Values estimated by a neural network for known or invented materials:

amorphous Sn55Ti26Ge19 oxide was studied in ML-r2SCAN+rVV10 (remark: a learned potential made the glass), where its density equals 5.53 g/cm³.